According to ML-r2SCAN+rVV10 with HSE06 band edges, GdAlO3(100) with a NbP(103) overlayer (remark: this method failed a lab check; 4f levels left out) has an n-type barrier height of 3.05 eV. According to ML-r2SCAN+rVV10 with HSE06 band edges, Pm-3m HoTl(100) on Immm Rb2PtS2(011) (remark: this method failed a lab check; 4f levels left out) has an n-type barrier height of 0.32 eV. According to ML-r2SCAN+rVV10 with HSE06 band edges, Zn2SnO4(100) [spinel (110)] with a Nb(100) overlayer (remark: this method failed a lab check) has an n-type barrier height of -0.14 eV. According to ML-r2SCAN+rVV10 with HSE06 band edges, P-3m1 ZrTe2(0001) on Ibam SiSe2(010) (remark: this method failed a lab check) has an n-type barrier height of 1.31 eV. According to ML-r2SCAN+rVV10 with HSE06 band edges, BaZnF4(010) with a Ta2N(0001) overlayer (remark: this method failed a lab check) has an n-type barrier height of 1.00 eV. At the ML-r2SCAN+rVV10 with HSE06 band edges level, CaIn2P2(0001) with a TiRu(111) overlayer (remark: this method failed a lab check) shows an n-type barrier height of 1.01 eV. At the ML-r2SCAN+rVV10 with HSE06 band edges level, BeO(10-10) with an YPt2(111) overlayer (remark: this method failed a lab check) shows an n-type barrier height of 4.86 eV. At the ML-r2SCAN+rVV10 with HSE06 band edges level, CdAs2(110) with a CaAg(010) overlayer (remark: this method failed a lab check) shows an n-type barrier height of -0.03 eV.